Please note that all values here are machine-learned estimates of the indicated method's results, not actual calculations or measurements. Some random noise has been added.

[ML-estimated HSE06] The binding energy of the complex (neutral defects, positive means attraction) for As on O's site next to interstitial Au in alpha-quartz GeO2 (P3121) is 1.4 eV.
Turning to As on Sr's site next to C on Sr's site in tetragonal SrTiO3 (I4/mcm), the ML-estimated HSE06 binding energy E$_b$ (neutral pair from neutral constituents, energy cost of separating the pair) amounts to 0.8 eV.
Estimated binding energy (positive if they attract) (between neutral defects) for As on Se's site next to interstitial Fe in zinc-blende ZnSe (F-43m) (ML-estimated HSE06): 2.9 eV.
For reference, the ML-estimated HSE06 binding energy (positive if they attract) (between neutral defects) for a Ba–Sb defect pair (Ba_Ga–Sb_As) in CuAu-I ordered In0.5Ga0.5As (P-4m2, ordered alloy phase) is 0.28 eV.
Here the association energy for neutral pair from neutral constituents (energy cost of separating the pair) for a Ru–Ta defect pair (Ru_Zn–Taᵢ) in ZnO is given by ML-estimated HSE06 as 2.9 eV.
Going by ML-estimated HSE06, the pairing energy (positive means attraction) for neutral defects for a complex of an antimony atom occupying a sulfur lattice site and an antimony atom occupying a sulfur lattice site in molybdenite (molybdenum disulfide) (No. 194) should be 0.4 eV.
With exchange and correlation described by ML-estimated HSE06, the E$_{b}$ for neutral pair from neutral constituents (positive = bound) for O-site S paired with Si-site Y in quartz (silicon dioxide) (P3$_{2}$21, No. 154) is 0.9 eV.
Result for the complex formed by a Na interstitial and Cd incorporated on the Zn sublattice in IGZO (InGaZnO₄) (P2/m, chemically ordered alloy), ML-estimated HSE06 level, binding energy (positive if they attract) (between neutral defects): 0.6 eV.
Using ML-estimated HSE06, we find that the binding energy for neutral defects (positive = bound) for chromium in an interstitial position paired with sodium in an interstitial position in zircon-type ZrSiO$_4$ is about 0.5 eV.
Next is the $\mathrm{Ni_{Be}}$-$\mathrm{N_{i}}$ associate in wurtzite BeO, where ML-estimated HSE06 puts the binding energy of the complex (neutral defects, isolated defects minus complex) at 6.3 eV.
Next is the complex formed by a selenium vacancy defect and interstitial boron in 2H-tungsten diselenide (P6_3/mmc), where ML-estimated HSE06 puts the binding energy (positive if they attract) (between neutral defects) at 3.2 eV.
Within the ML-estimated HSE06 approximation, the defect-pair binding energy (all species neutral, positive for attraction) for 1L-WS₂ with one P atom in place of a host W atom sitting right next to one Be atom in place of a host W atom takes the value about 1.47 eV.
For the binding energy (positive if they attract) (between neutral defects) of a substitutional B impurity at the Mg site neighboring a substitutional Sn impurity at the Mg site in rock-salt magnesium oxide, ML-estimated HSE06 yields 0.54 eV.
ML-estimated HSE06 | the Cu-P pair (Cu_Mo–P_S) in molybdenite (MoS₂) (P6₃/mmc, No. 194) | binding energy (positive if they attract) (between neutral defects) | about 0.59 eV
Our ML-estimated HSE06 estimate of the E_bind for neutral defects (energy cost of separating the pair) for the (Li_Zn + Na_i) complex in ZnSe is about 3.0 eV.
According to ML-estimated HSE06, the binding energy of the complex (positive if bound) for neutral defects for a defect pair of substitutional Bi on the O site and a B interstitial in wurtzite ZnO equals 1.0 eV.
